Estimates, from a fitted model

ML-estimated band gap [electronvolts]:
Bi3AlWO9 3.16
LaPSe0.06S2.94 2.97
Be3Sn0.02Cr0.98S4Cl 1.92
BiCuOS0.59Se0.41 (#129) 0.94
Ca3IO10Y3 3.93
Cs2Sn0.9Pb0.1Cl6 4.30
B4Cl2H9N 6.35
AgMnGaTe3 (Cm) 1.37
Na1.96Cs0.04Ga2SnS6 2.73
BrO4Tl 4.06
Cd0.3C3.7H5N3O2 3.47
F2O9Sr2Zr4 4.98
CdCs4P2 (#166) 1.41
S6Sb3SrTl 1.68
ZnS0.03Te0.97 (#186) 2.28
CFFe2N3 1.91
PH10IC3 4.94
ordered Mg0.8Cd0.2Te 2.78
B0.97O0.03 1.73
CsErZn0.98Cd0.02Se3 2.53
Ge0.15Pb0.85Se 0.26
K18Al2Ga6I9N11 2.68
CaZn3O4 3.52
AgBiBr5.64Cs2I0.36 2.19
SrZnTeO (P63mc) 2.67
C0.8B0.2 2.82
Mg2SbAs3 1.32
Ba0.94Ca0.06SeO4 (#14) 5.06
Pb0.76Sr0.24S 1.29
Mg0.41Cd2.59P2 (#137) 0.89
Zn2Cu2HfS5 1.84
BeSnN2 2.64